Calculated results with some random noise added

When La on Al's site next to Y on Al's site in α-Al2O3 in R-3c is calculated with approximate HSE, the (0/+) level relative to the valence band maximum is 0.74 eV. We ran approximate HSE on the (P_{Si} + Va_{O}) complex in α-quartz silicon dioxide and found that its (−/0) level relative to the valence band maximum is 6.18 eV. When a complex of antisite C on the Si sublattice and a vanadium dopant on a Si site in 4H-carborundum in P6₃mc is calculated with approximate HSE, the (−/0) level relative to the valence band maximum is 1.49 eV. When the Zn_{Si} defect in diamond cubic elemental silicon is calculated with approximate HSE (remark: at or just beyond a band edge in HSE06), the (0/+) level relative to the valence band maximum is 0.11 eV. When S on O's site next to a vacancy of O in beta-Ga2O3 in C2/m is calculated with approximate HSE, the (0/2+) level relative to the valence band maximum is 2.87 eV. We ran approximate HSE on the (Ca_{Ga} + Sc_{Ga}) complex in wurtzite gallium(III) nitride and found that its (0/+) level relative to the valence band maximum is -0.12 eV. We ran approximate HSE on the (C_{O} + C_{O}) complex in o-hafnium dioxide in Pca2₁ (remark: the host may rearrange around C_O–C_O(+6); C_O–C_O(+6) may not be converged; C_O–C_O(+4) may not be converged; a level of C_O–C_O may be missing) and found that its (4+/6+) level relative to the valence band maximum is 1.67 eV. We ran approximate HSE on a vacancy of Ge next to interstitial H in diamond-cubic Ge in Fd-3m (remark: at or just beyond a band edge in HSE06) and found that its (0/+) level relative to the valence band maximum is 0.01 eV.